Surrogate-model predictions

{"formula": "4H-SiC", "case": "Cl atom occupying a Si site next to In replacing a Si atom", "xc": "estimated HSE06", "binding energy with the Fermi level at the valence band's top [eV]": 1.07}
{"formula": "o-HfO2", "sg": "Pca21", "case": "interstitial Hf atom immediately neighbouring a single Nb atom replacing Hf", "xc": "surrogate HSE06", "remark": "shallow levels aren't counted", "location of ε(-3/-4) above the valence band edge [eV]": 5.74}
{"formula": "silicon", "case": "interstitial Si adjacent to interstitial Mn", "xc": "estimated HSE06", "binding energy for all-neutral constituents [eV]": 2.36}
{"formula": "β-Ga2O3", "sg": "C2/m", "case": "Zr on Ga's site next to interstitial Fe", "xc": "surrogate HSE06", "remark": "shallow levels aren't counted", "transition level above valence band (+2/+1) [eV]": 3.22}